Predictions of a model fitted to DFT

| Formula | Functional | Mass density [g cm⁻³] |
|---|---|---|
| amorphous Ge-S-Si-Se (33 at.% S, 23 at.% Si and 7 at.% Se, balance Ge) | an ML model of a learned potential | 3.1 |
| amorphous tantalum silicon oxide (Ta0.74Si0.26O2.37) | an ML model of a learned potential | 5.4 |
| amorphous silicon aluminum oxide (Si0.94Al0.06O1.97) | an ML model of a learned potential | 2.2 |
| amorphous Se-As-Te-S (28 at.% As, 12 at.% Te and 6 at.% S, balance Se) | an ML model of a learned potential | 4.3 |
| amorphous silicon lanthanum strontium oxide (Si0.52La0.26Sr0.22O1.65) | an ML model of a learned potential | 4.0 |
| amorphous SiAlON (26.1 at.% Si, 9.6 at.% Al, 59.8 at.% O and 4.5 at.% N) | an ML model of a learned potential | 2.4 |
| amorphous SiScON (23.5 at.% Si, 12.7 at.% Sc, 59.3 at.% O and 4.5 at.% N) | an ML model of a learned potential | 2.7 |
| amorphous As-S (37 at.% S, balance As) | an ML model of a learned potential | 3.6 |
| amorphous Si70Al30 oxynitride with 22% N | an ML model of a learned potential | 2.6 |
| amorphous scandium lanthanum silicon oxide (Sc0.6La0.32Si0.08O1.54) | an ML model of a learned potential | 4.7 |
| amorphous Se-Ge-As (28 at.% Ge and 12 at.% As, balance Se) | an ML model of a learned potential | 4.2 |
| amorphous Te-As-Si (31 at.% As and 26 at.% Si, balance Te) | an ML model of a learned potential | 4.4 |
| amorphous As22Te66Ga12 | an ML model of a learned potential | 5.4 |
| amorphous La57As43 oxide | an ML model of a learned potential | 5.3 |
| amorphous Te-Ge-As-Se (25 at.% Ge, 18 at.% As and 13 at.% Se, balance Te) | an ML model of a learned potential | 5.0 |
| amorphous germanium magnesium oxide (Ge0.74Mg0.26O1.74) | an ML model of a learned potential | 3.4 |
| amorphous AsTe4 | an ML model of a learned potential | 5.7 |
| amorphous magnesium yttrium silicon oxide (Mg0.61Y0.31Si0.08O1.235) | an ML model of a learned potential | 3.8 |
| amorphous Si89Ti11 oxide | an ML model of a learned potential | 2.2 |
| amorphous Ta51Sb49 oxide | an ML model of a learned potential | 5.5 |
| amorphous Se-Ga-Si (22 at.% Ga and 16 at.% Si, balance Se) | an ML model of a learned potential | 3.9 |
| amorphous silicon scandium strontium magnesium oxide (Si0.43Sc0.28Sr0.19Mg0.1O1.57) | an ML model of a learned potential | 3.3 |
| amorphous Se-Si-Te (21 at.% Si and 20 at.% Te, balance Se) | an ML model of a learned potential | 3.8 |
| amorphous GeYON (23.7 at.% Ge, 15.2 at.% Y, 42.8 at.% O and 18.3 at.% N) | an ML model of a learned potential | 4.6 |